Surrogate-model predictions

1. hexagonal RhTe(10-11)/orthorhombic Ag3AsS4(010) junction: ML-r2SCAN+rVV10 (remark: this method failed a lab check: work of separation) work of separation (WoS) 1.28 J/m^2
2. orthorhombic TiB(001)/orthorhombic GaO2H(100) junction: ML-r2SCAN+rVV10 (remark: this method failed a lab check: work of separation) work of separation (WoS) 1.45 J/m^2